{"formula": "Al5As3S3 (010) surface", "sg": "Pna21, no. 33", "xc": "ML-r2SCAN+rVV10", "ionization energy [eV]": 6.2}
{"formula": "F5SiTl", "sg": "Imm2, no. 44", "xc": "ML-HSE06", "predicted E_gap [eV]": 6.7}
{"formula": "ordered Sr0.75Ba0.25O", "sg": "Cmmm, no. 65", "case": "Ba on the Sr site, under the most favorable growth conditions for the defect", "xc": "ML-r2SCAN with HSE06 band edges", "remark": "further charges may be stable", "formation energy with the Fermi level at midgap [eV]": 0.2}
{"formula": "GeLaMg3O9Ta", "sg": "I-4, no. 82", "xc": "ML-GW (G₀W₀@r2SCAN)", "predicted E_gap [eV]": 6.4}
{"formula": "Co4GaRh3 (114) surface", "sg": "I4/mmm, no. 139", "xc": "ML-r2SCAN", "surface energy σ [J/m2]": 1.9}
{"formula": "C14H18N2Ni2O14", "sg": "P-1, no. 2", "case": "absolute temperature 300 K", "xc": "ML-r2SCAN+U", "isotope-pure lattice thermal conductivity (LTC) [W m⁻¹ K⁻¹]": 2.7}
{"formula": "Fm-3m HgF2(111) on Cmc21 Al4CO4(010)", "xc": "ML-r2SCAN+rVV10", "remark": "this method failed a lab check", "separation work [J/m2]": 2.1}
{"formula": "Cl4F2Rb2Ru (20-1) surface", "sg": "C2/m, no. 12", "xc": "ML-r2SCAN+rVV10", "surface energy σ [J/m2]": 0.2}
{"formula": "Al5Mg2Y", "sg": "I4/mmm, no. 139", "xc": "ML-r2SCAN", "bulk modulus K [GPa]": 69}
{"formula": "junction between AgTaO3 and CaHfO3, (001) orientation, at the in-plane lattice constant of LaSc0.25In0.75O3", "xc": "an ML model of a dielectric-dependent hybrid + spin-orbit coupling", "remark": "this method failed a lab check", "VBO (AgTaO3 relative to CaHfO3) [eV]": 0.9}
{"formula": "melt-quenched amorphous Nb-Ge (29 at.% Ge, balance Nb)", "xc": "ML-r2SCAN+rVV10", "remark": "a learned potential made the glass", "Young's modulus [GPa]": 148}
{"formula": "F2GeN3Nb4O2", "sg": "C2, no. 5", "xc": "ML-r2SCAN", "predicted E_gap [eV]": 0.0}
{"formula": "AlBeFeNb", "sg": "P-1, no. 2", "xc": "ML-r2SCAN", "enthalpy of formation [eV per atom]": -0.2}
{"formula": "N3TlU", "sg": "Pm-3m, no. 221", "xc": "ML-r2SCAN", "ε∞ (r2SCAN)": 15}
{"formula": "Cd5Ce4Te5", "sg": "Cmcm, no. 63", "xc": "ML-r2SCAN", "remark": "without LO-TO splitting", "top zone-centre optical mode [cm-1]": 168}
{"formula": "Ba2TiS4", "sg": "P21/m", "case": "F on S's site, in the growth that favours it most", "xc": "ML-r2SCAN+rVV10 with HSE06 band edges", "remark": "further charges may be stable", "formation energy with the Fermi level at midgap [eV]": 0.9}
{"formula": "NiSc3V8 (20-1) surface", "sg": "Cm, no. 8", "xc": "an ML model of the study of adsorption in HSE06 (starting from r2SCAN's structures)", "ΔE_H* (HSE06) [eV]": -1.1}
{"formula": "PdBi2–1L MoSi2N4 interface", "xc": "ML-r2SCAN+rVV10", "ideal work of separation (unrelaxed) [J/m2]": 0.3}
{"formula": "Ca4N4Ti (2-21) surface", "sg": "P-1, no. 2", "case": "from the bulk band edges", "xc": "ML-r2SCAN", "ionization energy [eV]": 2.6}
{"formula": "Li2AcPuS4", "sg": "P2/m", "xc": "ML-r2SCAN+rVV10", "effective mass of holes [m_e]": 1.8}
{"formula": "C14H10FNS2", "sg": "P21, no. 4", "xc": "ML-r2SCAN+rVV10", "effective mass of holes [m_e]": 8}
{"formula": "BaSbSe2F homobilayer", "xc": "ML-r2SCAN+rVV10", "remark": "this method failed a lab check", "interfacial work of separation [J/m2]": 0.33}
{"formula": "Os3Rh", "sg": "P-6m2, no. 187", "xc": "ML-r2SCAN", "enthalpy of formation [eV per atom]": 0.1}
{"formula": "Bi2S3", "sg": "R-3m", "case": "at 300 K", "xc": "ML-r2SCAN+rVV10", "isotope-pure lattice thermal conductivity (LTC) [W m⁻¹ K⁻¹]": 2.7}
{"formula": "a-SiO2 with a Mg3Ir metal gate", "xc": "ML-r2SCAN", "remark": "a learned potential made the glass", "work of separation W_sep without relaxation [J/m2]": 1.3}
{"formula": "LuBrS", "sg": "P-6m2", "case": "(11-22) surface", "xc": "ML-r2SCAN", "surface energy σ [J/m2]": 0.4}
{"formula": "Ni7O32PdSr24", "sg": "Pm-3m, no. 221", "xc": "ML-r2SCAN+U", "bulk modulus K [GPa]": 102}
{"formula": "Nb2CS2–1L Bi2Se3 interface", "xc": "ML-r2SCAN+rVV10", "ideal work of separation (unrelaxed) [J/m2]": 0.3}
{"formula": "Rh2Ge3", "sg": "R-3c", "xc": "ML-r2SCAN", "plasma frequency ωp [eV]": 3.7}
{"formula": "Ni (111)–1L ZrS3 interface", "xc": "ML-r2SCAN+rVV10", "ideal work of separation (unrelaxed) [J/m2]": 2.5}
{"formula": "CoMo26", "sg": "Im-3m, no. 229", "xc": "ML-LDA", "bulk modulus K [GPa]": 290}
{"formula": "AlBa2LaO5", "sg": "P21/m, no. 11", "case": "absolute temperature 300 K", "xc": "ML-r2SCAN+U", "isotope-pure lattice thermal conductivity (LTC) [W m⁻¹ K⁻¹]": 1.3}